Estimated by a model fitted to DFT

Ce (001) on top of Ti2N (110) by ML-estimated r2SCAN+rVV10 (remark: this method has passed no lab check, and failed one on pairs that react) -> work of separation W_sep 2.8 J/m^2
film of PdS2 (001) on PrAlO3 (01-12) by ML-estimated r2SCAN+rVV10 -> work of separation W_sep 0.88 J/m^2
Ni (111) on top of Li2O (111) by ML-estimated r2SCAN+rVV10 (remark: this method failed a lab check: a work of adhesion's change between two substrates) -> work of separation W_sep 0.73 J/m^2
Pnma ZrGe(010) on P63/mmc Pt2Si3(0001) by ML-estimated r2SCAN+rVV10 -> work of separation W_sep 2.83 J/m^2
film of Ru (10-10) on FeSe2 (101) by ML-estimated r2SCAN+rVV10 (remark: this method failed a lab check: work of separation) -> work of separation W_sep 2.67 J/m^2
film of MgAg (111) on Na (111) by ML-estimated r2SCAN+rVV10 -> work of separation W_sep 1.2 J/m^2
film of TaRu (101) on HoAs (100) by ML-estimated r2SCAN+rVV10 -> work of separation W_sep 2.43 J/m^2
film of PrMg (100) on CaMg2Bi2 (0001) by ML-estimated r2SCAN+rVV10 (remark: this method failed a lab check: work of separation) -> work of separation W_sep 1.32 J/m^2
P63/mmc Ru(10-10) on Pnma Sb2S3(100) by ML-estimated r2SCAN+rVV10 (remark: this method failed a lab check: work of separation) -> work of separation W_sep 2.81 J/m^2
film of GdTaO4 (010) on TeO2 (110) by ML-estimated r2SCAN+rVV10 -> work of separation W_sep 0.64 J/m^2
film of ZrGe (110) on Cu3NbSe4 (110) by ML-estimated r2SCAN+rVV10 (remark: this method failed a lab check: work of separation) -> work of separation W_sep 1.74 J/m^2
film of Ti (10-10) on Pd3B (110) by ML-estimated r2SCAN+rVV10 -> work of separation W_sep 4.51 J/m^2
film of Ti2O3 (11-20) on hexagonal Co (0001) by ML-estimated r2SCAN+rVV10 -> work of separation W_sep 2.6 J/m^2
Cr (110) on top of HfGeO4 (001) by ML-estimated r2SCAN+rVV10 (remark: this method failed a lab check: a work of adhesion's change between two substrates) -> work of separation W_sep 2.53 J/m^2
film of Co2FeAl (111) on Na (110) by ML-estimated r2SCAN+rVV10 -> work of separation W_sep 1.59 J/m^2
film of FePt (100) on Li (110) by ML-estimated r2SCAN+rVV10 -> work of separation W_sep 3.37 J/m^2
film of TlF (100) on trigonal La2O3 (01-11) by ML-estimated r2SCAN+rVV10 -> work of separation W_sep 0.39 J/m^2
film of PtTe (0001) on YB4 (100) by ML-estimated r2SCAN+rVV10 -> work of separation W_sep 1.65 J/m^2
P4/mmm MnAl(001) on P42/n Nb3Si(100) by ML-estimated r2SCAN+rVV10 -> work of separation W_sep 4.08 J/m^2
Ba (110) on top of Sr-ended SrZrO3 (101) by ML-estimated r2SCAN+rVV10 (remark: this method failed a lab check: a work of adhesion's change between two substrates) -> work of separation W_sep 0.8 J/m^2
Im-3m Li(100) on I-42d CdSiAs2(110) by ML-estimated r2SCAN+rVV10 (remark: this method failed a lab check: work of separation) -> work of separation W_sep 1.71 J/m^2
film of BaNb4O6 (001) on TaN (10-11) (P-62m) by ML-estimated r2SCAN+rVV10 -> work of separation W_sep 1.89 J/m^2
film of Nb (110) on CaIr2P2 (10-10) by ML-estimated r2SCAN+rVV10 (remark: this method failed a lab check: work of separation) -> work of separation W_sep 2.81 J/m^2
P4/mmm MnPd(101) on Fm-3m LiF(100) by ML-estimated r2SCAN+rVV10 (remark: this method failed a lab check: work of separation) -> work of separation W_sep 0.52 J/m^2